ML-r2SCAN+D4 predicts that hexagonal Pt2Cr3 (P6_3/mmc, No. 194) has a density of 12.8 g/cm³. ML-r²SCAN predicts that Ni2Au8In (C2/m) has a density of 16.6 g/cm³.